Estimates from a network trained on simulations.

When hexagonal CdS(10-10) grown on hexagonal BeO(11-20) is calculated with ML-r2SCAN+rVV10 with HSE06 band edges, the barrier height for holes going from CdS to BeO is 2.35 eV.